Estimates for ideal, clean interfaces

Formula	Theory	Remark	Interface separation energy [J/m^2]
P63/mmc Ti2GaC(0001) on Fm-3m Mg2Sn(111)	ML-predicted r²SCAN+rVV10	this method failed a lab check: work of separation	2.27